# Predictions of a model fitted to DFT

[ML-DFT-r2SCAN] Ti3In3Al2 (P-62m): shear modulus of elasticity = 62 GPa
[ML-DFT-r2SCAN] potassium protactinium oxide (K₁₂PaO₇) (No. 148): shear modulus of elasticity = 5.6 GPa
[ML-r2SCAN+rVV10] Ta2PtS6 (Cc): shear modulus of elasticity = 24.9 GPa
[ML-r2SCAN+rVV10] As₂F₇K (No. 5): shear modulus of elasticity = 7.0 GPa
[ML-r2SCAN+rVV10] AsSb₁₁Sr₃TeTh₁₅ (No. 139): shear modulus of elasticity = 34.8 GPa
[ML-DFT-r2SCAN] Cu₂₁Nb₁₄Rh₃Te₄ (No. 44): shear modulus of elasticity = 55 GPa
[ML-DFT-r2SCAN] palladium nickel telluride (PdNi₃Te₄) (No. 6): shear modulus of elasticity = 28.1 GPa
[ML-DFT-r2SCAN] titanium osmium arsenide (Ti₂Os₃As) (No. 164): shear modulus of elasticity = 109 GPa
[ML-r2SCAN+rVV10] CrIn₃₀PtS₁₆Se₃₂ (No. 8): shear modulus of elasticity = 10.0 GPa
[ML-r2SCAN+rVV10] strontium cerium neptunium sulfide (Sr₂CeNpS₆) (No. 121): shear modulus of elasticity = 25.8 GPa
[ML-DFT-r2SCAN] niobium copper silicide (NbCuSi) (No. 129): shear modulus of elasticity = 105 GPa
[ML-DFT-r2SCAN] hafnium zirconium scandium nitride (Hf₃ZrSc₂N₃) (No. 136): shear modulus of elasticity = 106 GPa
[ML-DFT-r2SCAN] magnesium zinc gold oxide (Mg₃Zn₃Au₄O₁₂) (No. 38): shear modulus of elasticity = 37.4 GPa
[ML-DFT-r2SCAN] S₃Sr₂TeY₂ (No. 160): shear modulus of elasticity = 40.7 GPa
[ML-DFT-r2SCAN] Ba₃Ca₃Ni₂TaZn₇ (No. 166): shear modulus of elasticity = 15.6 GPa
[ML-DFT-r2SCAN] radium yttrium oxide (Ra₆Y₂O₉) (No. 162): shear modulus of elasticity = 33.3 GPa